ML estimates

ML-r2SCAN+rVV10 predicts that amorphous Ge₃₉S₄₅Si₁₆ (remark: a learned potential made the glass) has an E_form of -0.3 eV per atom.

ML-r2SCAN+rVV10 gives amorphous Ga₂O₃/Al₂O₃-doped SnO₂ (11.7 mol% Ga₂O₃ and 11 mol% Al₂O₃) (remark: a learned potential made the glass) an E_form of -2.0 eV per atom.

ML-r2SCAN+rVV10 predicts that amorphous Ba42Y34Ga24 oxide (remark: a learned potential made the glass) has an E_form of -3.1 eV per atom.

ML-r2SCAN+rVV10 gives amorphous MgO-Al₂O₃-Ta₂O₅ (19.6 mol% Al₂O₃ and 15.5 mol% Ta₂O₅, balance MgO) (remark: a learned potential made the glass) an E_form of -3.1 eV per atom.

ML-r2SCAN+rVV10 predicts that amorphous Hf₀.₇₆Y₀.₁₂Ga₀.₀₇Si₀.₀₅O₁.₉₀₅ (remark: a learned potential made the glass) has an E_form of -3.6 eV per atom.

ML-r2SCAN+rVV10 gives amorphous Ge86Zn10Ag4 oxide (remark: a learned potential made the glass) an E_form of -1.7 eV per atom.

ML-r2SCAN predicts that amorphous Cu₅N₇Ni₃₁Zr₅₇ (remark: a learned potential made the glass) has an E_form of -0.4 eV per atom.

ML-r2SCAN+rVV10 gives amorphous Ta₀.₈Mg₀.₂O₂.₂ (remark: a learned potential made the glass) an E_form of -3.0 eV per atom.

ML-r2SCAN+rVV10 gives amorphous P₂O₅-MgO-TiO₂ (41.8 mol% P₂O₅ and 12.8 mol% TiO₂, balance MgO) (remark: a learned potential made the glass) an E_form of -2.7 eV per atom.

ML-r2SCAN+rVV10 gives amorphous Y₂O₃-WO₃-TiO₂-B₂O₃ (32.2 mol% Y₂O₃, 30.1 mol% TiO₂ and 4.8 mol% B₂O₃, balance WO₃) (remark: a learned potential made the glass) an E_form of -3.2 eV per atom.

ML-r2SCAN gives Al₇Fe₇₈Hf₇Mo₈ glass (remark: a learned potential made the glass) an E_form of 0.1 eV per atom.

ML-r2SCAN+rVV10 predicts that amorphous Te65C21Zr14 at 2.501 g/cm³ (remark: a learned potential made the glass) has an E_form of 0.0 eV per atom.

ML-r2SCAN+rVV10 gives amorphous Ge53S22Al25 (remark: a learned potential made the glass) an E_form of -0.3 eV per atom.

ML-r2SCAN+rVV10 predicts that amorphous Hf68Nb14Bi13Se5 oxide (remark: a learned potential made the glass) has an E_form of -3.2 eV per atom.

ML-r2SCAN+rVV10 predicts that amorphous La61Si32B7 oxide (remark: a learned potential made the glass) has an E_form of -3.5 eV per atom.

ML-r2SCAN+rVV10 predicts that amorphous Y₀.₃₈B₀.₃₁Hf₀.₃₁OxNy (N/(N+O) = 0.5) (remark: a learned potential made the glass) has an E_form of -2.5 eV per atom.

ML-r2SCAN+rVV10 gives amorphous Si56Sn16Te28 (remark: a learned potential made the glass) an E_form of 0.1 eV per atom.

ML-r2SCAN predicts that amorphous Co54W31La15 (remark: a learned potential made the glass) has an E_form of 0.3 eV per atom.

ML-r2SCAN+rVV10 predicts that amorphous Al₀.₇Si₀.₃OxNy (N/(N+O) = 0.24) (remark: a learned potential made the glass) has an E_form of -2.6 eV per atom.

ML-r2SCAN+rVV10 gives amorphous Co57Al25Ge12Si6 oxide (remark: a learned potential made the glass) an E_form of -2.2 eV per atom.

ML-r2SCAN+rVV10 gives amorphous Hf66Al17Ir17 oxide (remark: a learned potential made the glass) an E_form of -3.3 eV per atom.

ML-r2SCAN+rVV10 predicts that amorphous Zr₀.₅₆Al₀.₂₄Y₀.₂OxNy (N/(N+O) = 0.2) (remark: a learned potential made the glass) has an E_form of -3.2 eV per atom.

ML-r2SCAN+rVV10 predicts that amorphous Al₂O₃/Ta₂O₅/La₂O₃-doped SiO₂ (8.5 mol% Al₂O₃, 6.7 mol% Ta₂O₅ and 6.1 mol% La₂O₃) (remark: a learned potential made the glass) has an E_form of -3.1 eV per atom.

ML-r2SCAN+rVV10 predicts that amorphous Nb₂O₅/La₂O₃-doped TeO₂ (12.7 mol% Nb₂O₅ and 8.5 mol% La₂O₃) (remark: a learned potential made the glass) has an E_form of -1.9 eV per atom.